To the reader: each result here is what a machine-learned model estimates the named functional would give, not a calculation or measurement. Some random noise has been added.

Modelling Ru at an interstitial site at the plane of contact between Re (hcp) and Si(001) (remark: an idealized interface) with surrogate r2SCAN, one finds that the best-site segregation energy (interface minus semiconductor interior) is -1.9 eV.
Surrogate HSE06 cluster binding energy (isolated neutral vacancy and dopants minus the neutral cluster) for a monovacancy with one Be and one Se substituted in its first shell in germanium: 3.22 eV.
For the segregation energy of an interface between amorphous Y0.9Hf0.1O1.55 and SiGe3(001) containing the Bi-on-Si substitution (remark: an idealized interface; a learned potential made the glass), surrogate r2SCAN yields about -0.9 eV.
What does surrogate r2SCAN+rVV10 give for the impurity-modified work of separation of an overlayer of TiN(001) on TaN-ended Ta2N(11-21) (ε-Fe2N structure) with 0.29 ML of O at the buried interface (remark: this method has passed no lab check, and failed one on pairs that react)? 1.3 J/m2.
Turning to the Sn-on-Si substitution in the interfacial region of Mo (bcc)/SiGe(110) (remark: an idealized interface), the surrogate r2SCAN segregation energy (minimum dopant energy over interface sites minus its energy within the semiconductor) amounts to 0.00 eV.
For interstitial Pt at the interface of Si(001) with an overlayer of LaB6 (remark: an idealized interface), the surrogate r2SCAN interface segregation energy (referenced to the dopant inside the semiconductor, negative if the best interface site attracts it) is -2.6 eV.
Surrogate r2SCAN predicts the interfacial segregation energy (energy at the preferred interface site, taking the semiconductor interior as zero) for a single Ag interstitial at the interface between Hf4CuSi4 and SiGe(110) (remark: an idealized interface) to be -2.2 eV.
Surrogate HSE06 predicts the interstitial detachment energy (cost of moving the added interstitial far from the cluster, all species neutral) for a dopant-vacancy complex of composition Zn2V in Si with an extra Fe atom between lattice sites attached to be 1.74 eV.
Checked the surrogate r2SCAN segregation energy (dopant energy at the best interface site minus that inside the semiconductor) for the S interstitial at the plane of contact between NiGe and Si(111) (remark: an idealized interface) and got -1.4 eV.
Evaluating the relaxed work of separation for the TiN(001)/TiSi2(001) (C49 structure) boundary decorated with O impurities at 1.2e15 cm⁻² (remark: this method has passed no lab check, and failed one on pairs that react) with surrogate r2SCAN+rVV10 gives about 1.4 J/m2.
Note on an interstitial Nb atom placed at the ZrSi2 (C49)-on-Si(110) interface (remark: an idealized interface): dopant segregation energy with surrogate r2SCAN is -1.74 eV.
